Estimates from a network trained on simulations for known or invented materials.

Calculations on amorphous Si80N20 oxide with ML-r2SCAN with HSE06's shift (remark: a learned potential made the glass; this method failed a lab check) yield an estimated Tauc-plot optical bandgap of 6.01 eV. Calculations on amorphous Ge80Nb20 oxide with ML-r2SCAN with HSE06's shift (remark: a learned potential made the glass; this method failed a lab check) yield an estimated Tauc-plot optical bandgap of 4.90 eV. Calculations on amorphous Zn61Y24W15 oxide with ML-r2SCAN with HSE06's shift (remark: a learned potential made the glass; this method failed a lab check) yield an estimated Tauc-plot optical bandgap of 3.78 eV. Calculations on non-crystalline Ba0.43Zn0.38Si0.19Ox with ML-r2SCAN with HSE06's shift (remark: a learned potential made the glass; this method failed a lab check) yield an estimated Tauc-plot optical bandgap of 3.74 eV. With ML-r2SCAN with HSE06's shift, we obtain for a-SnHfBaON (15.8 at.% Sn, 12.8 at.% Hf, 9 at.% Ba, 54.2 at.% O and 8.1 at.% N) (remark: a learned potential made the glass; this method failed a lab check) an estimated Tauc-plot optical bandgap of 3.26 eV. With ML-r2SCAN with HSE06's shift, we obtain for non-crystalline Ta0.63Zr0.19Hf0.18Ox (remark: a learned potential made the glass; this method failed a lab check) an estimated Tauc-plot optical bandgap of 4.75 eV. Calculations on non-crystalline LaBBiOx (La:B:Bi = 46:37:17) with ML-r2SCAN with HSE06's shift (remark: a learned potential made the glass; this method failed a lab check) yield an estimated Tauc-plot optical bandgap of 4.13 eV. Calculations on amorphous B36Hf30Mg23Si11 oxide with ML-r2SCAN with HSE06's shift (remark: a learned potential made the glass; this method failed a lab check) yield an estimated Tauc-plot optical bandgap of 6.12 eV.